Learned estimates of DFT results for possibly hypothetical materials.

K$_5$CoO$_2$Te [P4/mmm, #123]
functional: ML-HSE06
high-frequency dielectric constant: 3.22

Th$_3$Tl$_{14}$Cu$_{16}$Sb$_7$S$_{35}$ [C2/m, #12]
functional: ML-HSE06
predicted energy band gap: 1.59 eV

(010)-oriented Ag$_2$SiSe$_3$ surface [Imm2, #44]
functional: ML-r²SCAN+rVV10
IP: 5.26 eV

Ba$_2$ZrO$_4$ [I4/mmm, #139], Te$_\text{Zr}$ defect
functional: an ML model of the study of a defect (r²SCAN, against HSE06's band edges, with one trapped carrier's self-interaction removed)
remark: further charges may be stable
defect formation energy E$_f$ (E$_F$ at midgap, most favorable chemical potentials): 1.65 eV

Gd$_{24}$Al$_8$GaSi$_7$ [P3m1, #156]
functional: ML-r2SCAN
predicted energy band gap: 0.00 eV

NiPtGa [Pnma, #62]
functional: ML-r2SCAN
predicted energy band gap: 0.00 eV

copper(001) coating on sodium fluoride (001)
functional: ML-r²SCAN+rVV10 with HSE06 band edges
n-type Schottky barrier height: 3.98 eV

FrBrCl [I4/mmm, #139]
functional: ML-HSE06
predicted energy band gap: 3.42 eV